Estimates for ideal, clean interfaces

According to ML-estimated r²SCAN+rVV10, the rock-salt NbN(100)/Ti8C5(01-12) interface has an ideal work of separation of 4.27 J/m2. At the ML-estimated r²SCAN+rVV10 level, the LaCd(111)/SrPd2(111) interface shows an ideal work of separation of 2.66 J/m2.